Surrogate-model predictions

1. Al₂O₃(100) (C2/m) covered by CuAlO₂(011̄2) (R3̄m): ML-estimated r2SCAN+rVV10 interfacial work of separation 1.48 J m-2
2. NiSb₂(010) (Pnnm) covered by Ti₂AlN(0001) (P6₃/mmc): ML-estimated r2SCAN+rVV10 interfacial work of separation 2.99 J m-2
3. Fm-3m GdSb(100) on Pnma Nb2C(100): ML-estimated r2SCAN+rVV10 interfacial work of separation 2.9 J m-2
4. KNdS₂(101̄1) (R3̄m) covered by Rb₂HgO₂(101) (I4/mmm): ML-estimated r2SCAN+rVV10 interfacial work of separation 0.66 J m-2
5. P63/mmc AuSn(10-10) on P-3m1 SrMg2As2(0001): ML-estimated r2SCAN+rVV10 (remark: this method failed a lab check: work of separation) interfacial work of separation 0.87 J m-2
6. InNbO₄(010) (P2/c) covered by VIr₃(111) (Pm3̄m): ML-estimated r2SCAN+rVV10 (remark: this method failed a lab check: work of separation) interfacial work of separation 1.93 J m-2
7. P4/mmm FePd(101) on P-4m2 HgCdTe2(100) [zincblende (110)]: ML-estimated r2SCAN+rVV10 (remark: this method failed a lab check: work of separation) interfacial work of separation 1.56 J m-2
8. Rh(100) (Fm3̄m) covered by Zr₃AlN(001) (Cmcm): ML-estimated r2SCAN+rVV10 interfacial work of separation 5.13 J m-2
9. RhSi(110) (P2₁3) covered by Ti₅Si₄(101) (P4₁2₁2): ML-estimated r2SCAN+rVV10 interfacial work of separation 3.45 J m-2
10. Ca(001)–Nb₂O₅(100) (B-type pentoxide structure) interface: ML-estimated r2SCAN+rVV10 (remark: this method failed a lab check: a work of adhesion's change between two substrates) interfacial work of separation 2.65 J m-2
11. MoN(101̄0) (P6₃mc) covered by TiSi₂(010) (Cmcm): ML-estimated r2SCAN+rVV10 interfacial work of separation 3.35 J m-2
12. PdSe(100) (P4₂/mbc) covered by CoGe(100) (C2/m): ML-estimated r2SCAN+rVV10 (remark: this method failed a lab check: work of separation) interfacial work of separation 1.9 J m-2
13. P-3m1 TiS2(0001) on Fm-3m PbS(100): ML-estimated r2SCAN+rVV10 interfacial work of separation 0.47 J m-2
14. TiAl(101)–Li₂SiO₃(100) (lithium metasilicate structure) interface: ML-estimated r2SCAN+rVV10 (remark: this method failed a lab check: a work of adhesion's change between two substrates) interfacial work of separation 0.64 J m-2
15. P63/mmc Zr2InN(10-10) on I41/amd ThSiO4(110): ML-estimated r2SCAN+rVV10 (remark: this method failed a lab check: work of separation) interfacial work of separation 1.02 J m-2
16. K(110)–Li₃PO₄(110) (lithiophosphate structure) interface: ML-estimated r2SCAN+rVV10 (remark: this method failed a lab check: a work of adhesion's change between two substrates) interfacial work of separation 0.39 J m-2
17. PdSi(011) (Pnma) covered by TaN(101̄0) (P6̄2m): ML-estimated r2SCAN+rVV10 interfacial work of separation 2.97 J m-2
18. TiC(100) (Fm3̄m) covered by Mo₂B(001) (I4/mcm): ML-estimated r2SCAN+rVV10 interfacial work of separation 4.11 J m-2
19. Im-3m Na(110) on Fm-3m TaC(100): ML-estimated r2SCAN+rVV10 interfacial work of separation 1.01 J m-2
20. Sr(111) on Li2SiO3(100) (lithium metasilicate structure): ML-estimated r2SCAN+rVV10 (remark: this method failed a lab check: a work of adhesion's change between two substrates) interfacial work of separation 0.42 J m-2
21. Fm-3m Au(100) on F-43m ScAuSn(100): ML-estimated r2SCAN+rVV10 (remark: this method failed a lab check: work of separation) interfacial work of separation 2.46 J m-2
22. Pd(001)–CoSi(110) (FeSi structure) interface: ML-estimated r2SCAN+rVV10 (remark: this method has passed no lab check, and failed one on pairs that react) interfacial work of separation 3.92 J m-2
23. MgGeAs₂(100) (I4̄2d) covered by Ag(100) (Fm3̄m): ML-estimated r2SCAN+rVV10 (remark: this method failed a lab check: work of separation) interfacial work of separation 1.13 J m-2
24. CeO₂(110) (Fm3̄m) covered by ZrIr₃(111) (Pm3̄m): ML-estimated r2SCAN+rVV10 (remark: this method failed a lab check: work of separation) interfacial work of separation 1.79 J m-2
25. RbHoS₂(0001) (R3̄m) covered by BaS₃(100) (P4̄2₁m): ML-estimated r2SCAN+rVV10 interfacial work of separation 0.44 J m-2
26. 6H SiC(0001)B covered by MoTe₂(0001) (P6₃/mmc): ML-estimated r2SCAN+rVV10 interfacial work of separation 0.69 J m-2
27. AlAs(111)A (F4̄3m) covered by Ag(110) (Fm3̄m): ML-estimated r2SCAN+rVV10 (remark: this method failed a lab check: work of separation) interfacial work of separation 1.25 J m-2
28. HoRh(100) (Pm3̄m) covered by NiB(010) (Cmcm): ML-estimated r2SCAN+rVV10 interfacial work of separation 3.81 J m-2
29. Pm-3m TiRe(100) on I4/mcm Mo5Si3(100): ML-estimated r2SCAN+rVV10 interfacial work of separation 5.76 J m-2
30. Fm-3m Ca(110) on I-42d ZnSnP2(110): ML-estimated r2SCAN+rVV10 (remark: this method failed a lab check: work of separation) interfacial work of separation 2.41 J m-2
31. CoSn₂(110) (I4/mcm) covered by ZrMo₂(111) (Fd3̄m): ML-estimated r2SCAN+rVV10 interfacial work of separation 4.28 J m-2
32. Sr₂NBr(101̄4) (R3̄m) covered by Ti₆Ge₅(011) (Ibam): ML-estimated r2SCAN+rVV10 (remark: this method failed a lab check: work of separation) interfacial work of separation 1.38 J m-2